Ga$_2$Ti$_5$N$_3$ (01$\bar{1}$2) in R$\bar{3}$m, no. 166
functional: ML-r²SCAN
adsorption energy of F by r2SCAN: -2.14 eV